Properties predicted by machine learning

compound; symmetry; functional; density-of-states mass of conduction electrons [m_0]
MgCaB2O5; Pbca, no. 61; ML-DFT (r2SCAN); 0.6
Rb2HgZn2Se4; P-3m1, no. 164; ML-r²SCAN+rVV10; 0.21
NaMgIrH6; P2, no. 3; ML-DFT (r2SCAN); 1.0
TbO(OH); P21/m; ML-DFT (r2SCAN); 0.5
InIVBr6; P312, no. 149; ML-r²SCAN+U+rVV10; 4
RbSrCoH6; F-43m, no. 216; ML-DFT (r2SCAN); 2.0
MgAl2TiO6; P21/c, no. 14; ML-DFT (r2SCAN); 11
BiClF2; Cmcm; ML-DFT (r2SCAN); 0.8
Zn4(PO4)3; Pm, no. 6; ML-r²SCAN+U; 5
Ca3Cu3(PO4)4; C2/c, no. 15; ML-DFT (r2SCAN); 14
Hf3CrN6; Cmc21, no. 36; ML-DFT (r2SCAN); 4
Rb3K3BaF8; R-3m, no. 166; ML-DFT (r2SCAN); 0.6
C10H8N2O7P2In3; P-1, no. 2; ML-r²SCAN+rVV10; 5
K2BaMnV2O8; P-3m1, no. 164; ML-r²SCAN+U; 6
RbPrSe4; C2, no. 5; ML-r²SCAN+rVV10; 1.4
CsLi6TaO6; P321, no. 150; ML-DFT (r2SCAN); 4
Rb3TbYb2O6; C2/m, no. 12; ML-DFT (r2SCAN); 16
ordered Cs0.8Rb1.2ThBr3.2Cl4.8; C2/m, no. 12; ML-r²SCAN+rVV10; 14
GeSeS; P4/mmm; ML-r²SCAN+rVV10; 0.4
ZrHSeCl; P2, no. 3; ML-r²SCAN+rVV10; 4
Rb2LiLaO3; C2; ML-DFT (r2SCAN); 0.5
Rb12Tb2Hf3V2O21; I4, no. 79; ML-DFT (r2SCAN); 9
AgAl5S8; C2; ML-DFT (r2SCAN); 0.5
NaMnHF6; P1, no. 1; ML-r²SCAN+U; 12
Ti3Mo2PtO14; Pnna, no. 52; ML-r²SCAN+rVV10; 1.9
ordered Rb2Na1.5Li1.5BaCl7; P21/m, no. 11; ML-r²SCAN+rVV10; 0.5
FrKPuF6; P-31c, no. 163; ML-r²SCAN+rVV10; 28
C12Li14CuN4O4; Fdd2; ML-r²SCAN+rVV10; 6
KCdAsO4; Pnma; ML-DFT (r2SCAN); 0.4
Cs3K3ZnF8; R-3m, no. 166; ML-DFT (r2SCAN); 0.5
BaPd(BO3)2; P-1, no. 2; ML-r²SCAN+U; 4
CsAlBr2F; I4/mmm, no. 139; ML-r²SCAN+rVV10; 0.7